# A fitted model's guesses

ML-r²SCAN+rVV10 with HSE06 band edges gives the Bi(0001)–single-layer TiS₃ interface (remark: this method failed a lab check) a barrier height ΦBn of 0.24 eV.
ML-r²SCAN+rVV10 predicts that TaSnO₄ (R3m) has a hole effective mass mh* of 2.90 m₀.
ML-r²SCAN with HSE06 band edges gives Ti-site Nb (Nb_Ti) in TiSe₂O₆ (P2₁/c) (optimal growth conditions for forming the defect) (remark: further charges may be stable) an E_form (EF at midgap) of 0.11 eV.
ML-r2SCAN gives CuMg₃Ba₂S₆ (P2/m) a shear modulus of elasticity of 28.7 GPa.
ML-r2SCAN gives a (21-30)-oriented surface of ScLiO₂ (P6₃/mmc) an ionisation energy of 5.40 eV.
ML-r2SCAN gives a-Sc₀.₇₁Si₀.₂₉O₁.₃₂₂N₀.₂₁₅ (remark: a learned potential made the glass) a ΔE_form of -3.12 eV atom⁻¹.
ML-r²SCAN and r²SCAN+rVV10 predicts that SnSiSe₃ (C2/m) has a static dielectric constant ε0 of 18.3.
ML-r2SCAN predicts that a-P₁₅Ge₄S₈₁ (remark: a learned potential made the glass) has a static relative permittivity of 5.61.
ML-r2SCAN gives Ga₃Rh₂Ca₂ (C2/m) a bulk resistivity at room temperature of 29.1 micro-ohm cm.
ML-r2SCAN predicts that PdSe2O7 (P21/c) (at 300 K) has a monoisotopic lattice thermal conductivity of 2.03 W/m·K.
ML-HSE06+SOC predicts that the AlₓGa₁₋ₓAs (x = 0.1875)/InP heterojunction, coherently strained to (001)-oriented InP (remark: this method failed a lab check) has an electron barrier from the first layer into the second layer of -0.06 eV.
ML-r2SCAN predicts that Cd₃ZnDy₂ (P-6m2) has a shear modulus of elasticity of 34.7 GPa.
ML-r²SCAN+rVV10 gives PdSO₃ (P2₁/m) (at a temperature of 300 K) a monoisotopic lattice thermal conductivity of 6.7 W/m·K.
ML-r²SCAN+rVV10 gives the RhTe₂–single-layer MoSSe (Se side down) interface an unrelaxed W_sep of 0.32 J m⁻².
ML-r²SCAN+rVV10 predicts that the Pt(110)–single-layer arsenene interface has an unrelaxed W_sep of 2.74 J m⁻².
ML-r²SCAN with HSE06 band edges predicts that a H interstitial defect (Hᵢ) in ZnHgS₂ (P-4m2) (remark: further charges may be stable) has a transition level ε(+/0) measured from the VBM of 1.53 eV.
ML-r2SCAN gives NaYSrSe₃ (Cmcm) an estimated VBM–CBM gap of 2.24 eV.
ML-r2SCAN gives Ga₇AlMg₄O₁₆ (Pmn2₁) a static dielectric constant ε0 of 11.4.
ML-r2SCAN predicts that In4As6N12S (Cm) has a static dielectric constant ε0 of 13.2.
ML-r²SCAN+D3 predicts that amorphous Ge26Sb19Ga9Te46 (remark: a learned potential made the glass) has a ΔE_form of -0.01 eV atom⁻¹.
ML-r2SCAN gives W in Al at 700 K a grain-boundary segregation free energy ΔG_seg of -0.35 eV.
ML-r2SCAN gives a (120)-oriented surface of Pt₃RhV₂ (Pmm2) a γ_surf of 2.23 J m⁻².
ML-HSE06 predicts that In₃Al₂As₅Se₉S₆ (Pmma) has an electronic contribution to the dielectric constant of 7.13.
ML-HSE06 gives a-Ge₁₄As₆Se₅₇Te₂₃ (remark: a learned potential made the glass) an estimated energy gap excluding band tails of 1.91 eV.
ML-r²SCAN+rVV10 with HSE06 band edges predicts that P-6m2 MoP(10-11) on Pa-3 PtAs2(110) (remark: this method failed a lab check) has a barrier height ΦBn of 0.23 eV.
ML-r2SCAN predicts that La₂Hg₃Sb₂Te₃ (C2) has an electronic dielectric permittivity εel (r2SCAN meta-GGA) of 16.8.
ML-r²SCAN+rVV10 with HSE06 band edges predicts that a film of Pa-3 PtAs₂(110) on P4₂/mnm TiO₂(110) has a hole barrier from the film into the substrate of 2.42 eV.
ML-r²SCAN+D3 predicts that a-Ga₁₀As₆Te₈₄ (remark: a learned potential made the glass) has a ΔE_form of 0.02 eV atom⁻¹.
ML-r2SCAN gives OsZr on an a-ZrO₂ substrate, with 7 O/nm² at the interface (remark: a learned potential made the glass) a rigid work of separation of 3.41 J m⁻².
ML-r²SCAN with hybrid band edges, after melting in r²SCAN predicts that amorphous Al0.5Mg0.5O0.91N0.23 on Ge (remark: this method failed a lab check) has an electron barrier height of 2.14 eV.
ML-HSE06 predicts that BeZnSe₂ (I-42d) has an electronic contribution to the dielectric constant of 5.86.
ML-r²SCAN+rVV10 with HSE06 band edges gives the ZrC(100)–single-layer GaSe interface (remark: this method failed a lab check) a barrier height ΦBn of 0.51 eV.